Machine-learning estimates, not calculations

molybdenite (molybdenum disulphide) in P6_3/mmc, nearest-neighbor O_S–Sr_Mo pair by ML-HSE => binding energy (EF at the VBM, positive if bound) 1.18 eV